bilayer Al<sub>2</sub>Te<sub>3</sub>
functional: ML-r2SCAN+rVV10
remark: this method failed a lab check
interlayer separation energy: 0.22 J m-2

Ga<sub>5</sub>Bi<sub>3</sub>S [I4/mcm]
functional: ML-r2SCAN+rVV10
predicted band gap: 0.0 eV

LaGa [Cmcm]
functional: ML-r2SCAN meta-GGA
electron-phonon resistivity at 300 K: 78 μΩ·cm

VSiF<sub>7</sub> [P1]
functional: ML-r2SCAN+U
predicted band gap: 1.7 eV

P6/mmm AlB2(0001) on Fddd NbGe2(010)
functional: ML-r2SCAN+rVV10
remark: this method failed a lab check
work of interfacial separation: 2.4 J m-2

BiIrO<sub>4</sub> [C2/c]
functional: ML-r2SCAN meta-GGA
predicted band gap: 0.0 eV

hexagonal ZrN(10-10)/NaScO<sub>2</sub>(0001) junction
functional: ML-r2SCAN+rVV10
remark: this method failed a lab check
work of interfacial separation: 1.2 J m-2

a-Sn<sub>0.8</sub>Lu<sub>0.2</sub>O<sub>1.9</sub>/Ga<sub>2</sub>AsP interface
functional: ML-r2SCAN with hybrid band edges
remark: a learned potential made the glass; this method failed a lab check
conduction-edge offset (insulator minus the semiconductor): -1.2 eV

AgBiSe<sub>2</sub> [R-3m]
functional: ML-r2SCAN meta-GGA
electronic dielectric permittivity ε<sub>el</sub> (r2SCAN meta-GGA): 20

amorphous In48Si40W12 oxide
functional: ML-r2SCAN with HSE06's shift
remark: a learned potential made the glass; this method failed a lab check
predicted optical band gap (Tauc): 4.0 eV

HfNiSi<sub>2</sub> [P4/nmm]
functional: ML-r2SCAN meta-GGA
formation energy per atom: -0.7 eV/atom

Mo<sub>4</sub>Cl<sub>3</sub> [C2/m]
functional: ML-r2SCAN meta-GGA
shear elastic modulus: 17 GPa